Estimates for ideal, clean interfaces

orthorhombic Fe3C(110) covered by monoclinic Pt3Si(11-1)
functional: ML-predicted r2SCAN+rVV10
interface separation energy: 3.68 J m-2

hexagonal Nb2AlC(0001) covered by hexagonal Sr(0001)
functional: ML-predicted r2SCAN+rVV10
interface separation energy: 2.08 J m-2

Cmce P(010) on Fd-3m Si(110)
functional: ML-predicted r2SCAN+rVV10
interface separation energy: 0.85 J m-2

P63/mcm Hf5Si3(0001) on Cmcm La3TaO7(110)
functional: ML-predicted r2SCAN+rVV10
remark: this method failed a lab check: work of separation
interface separation energy: 2.34 J m-2

Immm Rb2PtS2(011) on I4/mmm La2O2Te(103)
functional: ML-predicted r2SCAN+rVV10
interface separation energy: 0.42 J m-2

Cu3Au-type PaIr3(111) covered by rhombohedral B13C2(0001)
functional: ML-predicted r2SCAN+rVV10
interface separation energy: 5.24 J m-2

P63/mmc Co(10-11) on I-42d CuBS2(103)
functional: ML-predicted r2SCAN+rVV10
remark: this method failed a lab check: work of separation
interface separation energy: 1.93 J m-2

tetragonal Bi2OS2(001) covered by half-Heusler ThNiSn(100)
functional: ML-predicted r2SCAN+rVV10
interface separation energy: 1.66 J m-2